Within ML-DFT-r2SCAN, AuIrMg$_{4}$Ge$_{2}$ (P$\bar{6}$m2) is found to have a Drude plasma energy ħΩ_p of 4.56 eV.

Au$_{2}$Ag$_{3}$Mg (Cmmm) was studied in ML-DFT-r2SCAN, where its Drude plasma energy ħΩ_p equals 7.64 eV.

Cu$_{3}$S$_{2}$ (P4mm) was studied in ML-r2SCAN+rVV10, where its Drude plasma energy ħΩ_p equals 3.17 eV.

Within ML-DFT-r2SCAN, Zr6Fe5Co (Immm) is found to have a Drude plasma energy ħΩ_p of 3.80 eV.

Within ML-DFT-r2SCAN, In$_{2}$NiFe$_{5}$ (Pbam) is found to have a Drude plasma energy ħΩ_p of 4.32 eV.

Within ML-DFT-r2SCAN, Al$_{2}$Mg$_{2}$Ca (P4/nmm) is found to have a Drude plasma energy ħΩ_p of 5.03 eV.

Within ML-r2SCAN+rVV10, Tl$_{4}$As$_{3}$ (I$\bar{4}$3d) is found to have a Drude plasma energy ħΩ_p of 3.46 eV.

AuAgBa (P$\bar{6}$m2) was studied in ML-DFT-r2SCAN, where its Drude plasma energy ħΩ_p equals 3.97 eV.

BiNi$_{2}$V (P4/nmm) was studied in ML-DFT-r2SCAN, where its Drude plasma energy ħΩ_p equals 3.63 eV.

Ca7Sc3N2 (Cmmm) was studied in ML-DFT-r2SCAN, where its Drude plasma energy ħΩ_p equals 2.15 eV.

GaFeMn (I4mm) was studied in ML-DFT-r2SCAN, where its Drude plasma energy ħΩ_p equals 5.80 eV.

Be$_{7}$Ca$_{2}$B$_{8}$ (Pmc2$_{1}$) was studied in ML-DFT-r2SCAN, where its Drude plasma energy ħΩ_p equals 3.11 eV.

MgMnCo$_{2}$ (Fm$\bar{3}$m) was studied in ML-r2SCAN, from the Fermi surface, where its mean plasma frequency equals 3.46 eV.

Within ML-DFT-r2SCAN, Al$_{2}$Mn$_{5}$Ti$_{6}$Ta$_{3}$ (R3m) is found to have a Drude plasma energy ħΩ_p of 1.81 eV.

Sn$_{3}$Cu$_{3}$Cd$_{10}$ (R3m) was studied in ML-DFT-r2SCAN, where its Drude plasma energy ħΩ_p equals 5.14 eV.

Within ML-DFT-r2SCAN, GaAg$_{12}$Mg$_{3}$ (P4/mmm) is found to have a Drude plasma energy ħΩ_p of 7.45 eV.

Within ML-DFT-r2SCAN, Mo$_{18}$Ag$_{9}$Cr$_{3}$Mg$_{5}$Hf$_{6}$ (P$\bar{3}$m1) is found to have a Drude plasma energy ħΩ_p of 2.71 eV.

VMo$_{3}$ (Fm$\bar{3}$m) was studied in ML-DFT-r2SCAN, where its Drude plasma energy ħΩ_p equals 7.12 eV.

Pd$_{3}$Co$_{5}$GaIn$_{3}$ (P4/mmm) was studied in ML-DFT-r2SCAN, where its Drude plasma energy ħΩ_p equals 4.30 eV.

Within ML-DFT-r2SCAN, MnPdZn2 (I4/mmm) is found to have a Drude plasma energy ħΩ_p of 5.39 eV.

Pd$_{3}$Ni$_{4}$Zn$_{11}$Th$_{4}$Hf (Pmn2$_{1}$) was studied in ML-DFT-r2SCAN, where its Drude plasma energy ħΩ_p equals 2.88 eV.

Cr$_{2}$Sc$_{2}$Ca$_{3}$As$_{2}$O$_{5}$ (P$\bar{4}$m2) was studied in ML-DFT-r2SCAN, where its Drude plasma energy ħΩ_p equals 2.16 eV.

Zr3ErP (Cmcm) was studied in ML-DFT-r2SCAN, where its Drude plasma energy ħΩ_p equals 2.50 eV.

Within ML-DFT-r2SCAN, InNi$_{4}$Zn (F$\bar{4}$3m) is found to have a Drude plasma energy ħΩ_p of 4.80 eV.

AlMg$_{2}$B$_{2}$ (Cmmm) was studied in ML-DFT-r2SCAN, where its Drude plasma energy ħΩ_p equals 6.47 eV.

Sn$_{2}$Pd$_{3}$La$_{2}$ (C2/m) was studied in ML-DFT-r2SCAN, where its Drude plasma energy ħΩ_p equals 3.37 eV.

ScAg$_{5}$Mg$_{2}$ (Pbam) was studied in ML-DFT-r2SCAN, where its Drude plasma energy ħΩ_p equals 4.98 eV.

Y$_{3}$TlGeSbRh (P4mm) was studied in ML-DFT-r2SCAN, where its Drude plasma energy ħΩ_p equals 2.91 eV.

Ni$_{4}$La$_{5}$ (C2/m) was studied in ML-DFT-r2SCAN, where its Drude plasma energy ħΩ_p equals 2.69 eV.

Within ML-DFT-r2SCAN, AlZn$_{2}$AuPd (P$\bar{3}$m1) is found to have a Drude plasma energy ħΩ_p of 7.47 eV.

Within ML-r2SCAN, from the Fermi surface, YTiSb (Pnma) is found to have a mean plasma frequency of 1.47 eV.

Ce$_{2}$Y$_{4}$Te$_{3}$PbSe$_{2}$ (C2/m) was studied in ML-r2SCAN+rVV10, where its Drude plasma energy ħΩ_p equals 2.67 eV.